Estimates from a network trained on simulations for possibly hypothetical materials

At the ML-r2SCAN level, amorphous Si$_{0.62}$Al$_{0.25}$Ta$_{0.13}$O$_{1.94}$ (remark: a learned potential made the glass) shows a ΔE$_{form}$ of -2.9 eV atom⁻¹.